Estimated by a model fitted to DFT

ML-predicted HSE gives Ga_Zr–Beᵢ in m-ZrO₂ an Eb (neutral defects, isolated defects minus complex) of 4.07 eV.
estimated HSE gives Si_Hf–Niᵢ in orthorhombic HfO₂ (space group No. 29) an Eb (neutral defects, isolated defects minus complex) of 1.31 eV.
ML-predicted HSE gives P_Ge–Zr_Ge in zincblende SiGe (space group No. 216) (ordered alloy) an Eb (neutral defects, isolated defects minus complex) of 0.13 eV.
ML-HSE gives F on P's site next to Mg on Ga's site in zinc-blende GaP (space group F-43m) (remark: shallow levels aren't counted) an acceptor ionization energy (0/1-) of 1.47 eV.
ML-predicted HSE predicts that Sc_Ga–Feᵢ in wurtzite GaN has an Eb (neutral defects, isolated defects minus complex) of 0.34 eV.
ML-HSE predicts that the complex formed by a chromium interstitial and a vanadium interstitial in cubic diamond (C) (remark: shallow levels aren't counted) has a double donor level (2+/1+) above Ev of 1.71 eV.
ML-predicted HSE gives P_C–Naᵢ in 4H-SiC an Eb (P_C[1+] + Naᵢ[1+] → (P_C–Naᵢ)[2+], isolated defects minus complex) of -0.33 eV.
ML-predicted HSE gives the complex formed by phosphorus at a substitutional site and a vanadium interstitial in Si-I (remark: shallow levels aren't counted) a donor level (1+/0) above Ev of 0.82 eV.
ML-predicted HSE predicts that F on O's site next to interstitial Fe in HfZrO4 (space group Pc) (an ordered alloy) (remark: shallow levels aren't counted) has a transition level (1-/3-) above Ev of 5.24 eV.
surrogate HSE predicts that B_Si–Ca_Si in quartz (SiO₂) (space group No. 154) has an Eb (B_Si[1+] + Ca_Si[1+] → (B_Si–Ca_Si)[2+], isolated defects minus complex) of 1.96 eV.
ML-predicted HSE predicts that Cl_O–Nᵢ in β-Ga₂O₃ (remark: shallow levels aren't counted) has a triple donor level (3+/2+) above Ev of 0.74 eV.
ML-predicted r²SCAN predicts that Ar migration by the interstitial mechanism in MgO (space group Fm-3m) (rock-salt, charge -2) has a migration barrier of 1.33 eV.
ML-HSE gives Mn_Al–Va_N in wurtzite AlN (space group No. 186) an Eb (EF at the CBM, isolated defects minus complex) of 0.86 eV.
surrogate HSE predicts that Ga_As–Lu_Ga in zincblende GaAs (space group No. 216) has an Eb (Ga_As[2-] + Lu_Ga[0] → (Ga_As–Lu_Ga)[2-], isolated defects minus complex) of -0.03 eV.
estimated HSE gives Ge_Al–P_Al in alpha-Al₂O₃ (space group No. 167) (remark: shallow levels aren't counted) a transition level (3+/1+) above Ev of 4.21 eV.